Estimates for ideal, clean interfaces

| formula | functional | remark | ideal work of separation [J/m2] |
|---|---|---|---|
| film of FePt (101) on TiSb$_2$ (101) | surrogate r²SCAN+rVV10 | - | 2.61 |
| Mg (0001) in contact with InTaO$_4$ (010) | surrogate r²SCAN+rVV10 | this method failed a lab check: a work of adhesion's change between two substrates | 1.83 |
| film of ErAs (100) on Ti$_5$Si$_4$ (001) | surrogate r²SCAN+rVV10 | - | 1.89 |
| Fd-3m YIr2(110) on Fm-3m Rb2S(110) | surrogate r²SCAN+rVV10 | this method failed a lab check: work of separation | 1.31 |
| film of V$_3$Si (100) on Cu$_{15}$Si$_4$ (100) | surrogate r²SCAN+rVV10 | - | 3.87 |
| Na (110) in contact with Si-terminated Mo$_3$Si (110) | surrogate r²SCAN+rVV10 | this method has passed no lab check, and failed one on pairs that react | 1.45 |
| Pm-3m ZrRu(111) on I41/amd TiO2(112) | surrogate r²SCAN+rVV10 | this method failed a lab check: work of separation | 2.35 |
| I4/m Hf5Te4(110) on Pmmm KAuO2(011) | surrogate r²SCAN+rVV10 | this method failed a lab check: work of separation | 1.15 |
| film of PrMg (100) on MgO (100) | surrogate r²SCAN+rVV10 | this method failed a lab check: work of separation | 0.65 |
| film of NbP (101) on Pb$_2$OClF (001) | surrogate r²SCAN+rVV10 | this method failed a lab check: work of separation | 1.2 |
| film of Si (111) on MgBe$_2$N$_2$ (0001) | surrogate r²SCAN+rVV10 | - | 0.89 |
| Cmc21 Cs2S3(110) on C2/c PrNbO4(22-1) | surrogate r²SCAN+rVV10 | - | 0.56 |
| film of CrO$_2$ (101) on Ni$_3$B (010) | surrogate r²SCAN+rVV10 | - | 3.36 |
| film of SrTl (111) on Zr$_3$O (0001) | surrogate r²SCAN+rVV10 | - | 2.33 |
| film of AuSn (10-11) on LaOF (101) | surrogate r²SCAN+rVV10 | this method failed a lab check: work of separation | 0.66 |
| film of Sb (0001) on hexagonal CdS (11-20) | surrogate r²SCAN+rVV10 | this method failed a lab check: work of separation | 0.29 |
| film of Ba$_3$P$_2$O$_8$ (01-15) on Ba$_3$V$_2$O$_8$ (01-15) | surrogate r²SCAN+rVV10 | - | 1.62 |
| film of ErSb (100) on SmRh (111) | surrogate r²SCAN+rVV10 | - | 2.08 |
| Cmcm CsCuO(100) on Pnma SrY2O4(001) | surrogate r²SCAN+rVV10 | - | 0.76 |
| film of MgCu$_2$ (111) on RbSmSe$_2$ (0001) | surrogate r²SCAN+rVV10 | this method failed a lab check: work of separation | 0.44 |
| film of Ba$_2$ZnO$_3$ (001) on Ga$_2$Te$_5$ (121) | surrogate r²SCAN+rVV10 | - | 1.12 |
| film of ZrC (100) on ZrTe$_2$ (0001) | surrogate r²SCAN+rVV10 | - | 0.68 |
| P63/mmc Tc(0001) on R-3m Sr3V2O8(01-12) | surrogate r²SCAN+rVV10 | this method failed a lab check: work of separation | 1.07 |
| film of Ti$_3$AlC$_2$ (0001) on BiOF (001) | surrogate r²SCAN+rVV10 | this method failed a lab check: work of separation | 2.79 |